compound  space group  system  theory  remark  result
scheelite cerium vanadate  -  -  ML-HSE  -  predicted band gap Eg 2.45 eV
β-Ga₂O₃(100) contacted by Ca  -  -  ML-r²SCAN  -  energy per unit interface area -6.12 J/m²
rubidium niobate  Pm3̄m  Auᵢ  an ML model of the study of a defect (r²SCAN, against HSE06's band edges)  further charges may be stable  ΔHf of the defect at EF = E_VBM + Eg/2 in its most favorable growth limit 4.53 eV
NbThLa₅Si₆(100) surface  P2₁/c  -  ML-GGA-PBEsol  -  surface energy per unit area 1.01 J/m²
Zn₆Sr₉Sb₁₆Te₈  C2/m  -  ML-r²SCAN+rVV10  -  bulk modulus B0 41.5 GPa
Ta8MoC3N6  P-42m  -  ML-r²SCAN  -  predicted band gap Eg 0.00 eV
amorphous Hf-Al-Y-O (cation ratio Hf:Al:Y = 75:13:12)  -  -  ML-r²SCAN  a learned potential made the glass  static dielectric constant 18.0
amorphous gallium-germanium-arsenic-tellurium (11 at.% Ga, 15 at.% Ge, 25 at.% As and 49 at.% Te)  -  -  ML-r²SCAN+D3  a learned potential made the glass  E_form 0.00 eV per atom
Ga solute in W at 850 K  -  -  ML-r²SCAN  -  ΔG_seg at grain boundaries -0.98 eV
HgMgSe₂  P3m1  vanadium dopant on a Mg site  ML-HSE  further charges may be stable  (1+/0) thermodynamic transition level above the valence band edge 0.93 eV
CdTe(001) contacted by V₃Pd  -  -  ML-r²SCAN  -  energy per unit interface area 0.94 J/m²
SnMgAsP  I2₁2₁2₁  -  ML-r²SCANh  without LO-TO splitting  highest optical phonon frequency at Γ 343 cm^-1